Surrogate-model predictions

We ran ML-predicted r2SCAN+rVV10 on copper indium diselenide (110)/lanthanum copper oxyselenide (100) and found that its work per unit area to separate the interface into two free surfaces is 0.57 J m-2. When mercury polonide (100)/AuSn (10-11) is calculated with ML-predicted r2SCAN+rVV10, the work per unit area to separate the interface into two free surfaces is 1.13 J m-2. When Nb4O5 (100)/silver selenate (011) is calculated with ML-predicted r2SCAN+rVV10 (remark: this method failed a lab check: work of separation), the work per unit area to separate the interface into two free surfaces is 2.17 J m-2. We ran ML-predicted r2SCAN+rVV10 on beryllium sulfide (100)/ferric oxide (10-11) and found that its work per unit area to separate the interface into two free surfaces is 1.83 J m-2. We ran ML-predicted r2SCAN+rVV10 on NbRh3 (111)/platinum tetrafluoride (100) (remark: this method failed a lab check: work of separation) and found that its work per unit area to separate the interface into two free surfaces is 2.49 J m-2. We ran ML-predicted r2SCAN+rVV10 on cesium zirconium chloride (110)/lanthanum oxyorthosilicate (100) and found that its work per unit area to separate the interface into two free surfaces is 0.35 J m-2. When neodymium hexaboride (111)/tin (101) is calculated with ML-predicted r2SCAN+rVV10, the work per unit area to separate the interface into two free surfaces is 0.98 J m-2. We ran ML-predicted r2SCAN+rVV10 on dimolybdenum carbide (010)/gadolinium aluminate (001) (remark: this method failed a lab check: work of separation) and found that its work per unit area to separate the interface into two free surfaces is 2.45 J m-2. When Pm-3m HoMg(110) on Pca21 ZrO2(100) is calculated with ML-predicted r2SCAN+rVV10 (remark: this method failed a lab check: work of separation), the work per unit area to separate the interface into two free surfaces is 2.01 J m-2. When monoclinic gallium oxide (100)/MgRh2O4 (100) is calculated with ML-predicted r2SCAN+rVV10, the work per unit area to separate the interface into two free surfaces is 1.46 J m-2. When titanium digermanide (010)/iridium (111) is calculated with ML-predicted r2SCAN+rVV10, the work per unit area to separate the interface into two free surfaces is 3.81 J m-2. When Nb3Al2C (100)/tetragonal molybdenum dioxide (001) is calculated with ML-predicted r2SCAN+rVV10, the work per unit area to separate the interface into two free surfaces is 3.42 J m-2.